Surrogate-model predictions for possibly hypothetical materials (not calculations):

Formula	Symmetry	Functional	Result
Y2InN	P6_3/mmc	ML-DFT-r2SCAN	interband imaginary permittivity ε″ at 0.5 eV 17.6
β-Zn3As2O6	-	ML-DFT-r2SCAN	estimated hydrostatic deformation potential of the lowest direct gap (dE/d ln V) 0.76 eV
HfRhZn	Pnma	ML-DFT-r2SCAN	volume per atom 16.4 Å^3/atom
LaPd4Si2	P4_2/mnm	ML-DFT-r2SCAN	P-wave velocity VP 4.95 km s⁻¹